| Crystal | Symmetry | Case | Method | Remark | Result |
|---|---|---|---|---|---|
| Ca(H2PO2)2 | C2/c | (001) surface, from the bulk band edges | ML-HSE06 hybrid DFT | - | E<sub>vac</sub> − E<sub>VBM</sub> 7.80 eV |
| ZnAl<sub>2</sub>GeSb<sub>4</sub> | I-42m, #121 | V<sub>Sb</sub> defect | ML-DD-RSH-CAM | further charges may be stable | E(+/0) - E<sub>VBM</sub> 0.42 eV |
| Si(110) covered by WC, with interfacial As | - | - | ML-r2SCAN with HSE06 band edges | this method failed a lab check | barrier height Φ<sub>Bn</sub> 0.25 eV |
| SrLa<sub>2</sub>Te<sub>4</sub> | Cmcm, #63 | - | ML-r2SCAN+rVV10 | - | hole effective mass 0.93 mₑ |